Machine-learning estimates, not calculations

Q: What does surrogate HSE06 give for C on Hf's site next to interstitial vanadium (V, which isn't a vacancy) in monoclinic HfO2 (P21/c)?
A: The binding energy of the complex (positive if bound) for (C_Hf–vanadium_i) (q = +3) formed from C_Hf (q = 0) + vanadium_i (q = +3) is 2.09 eV.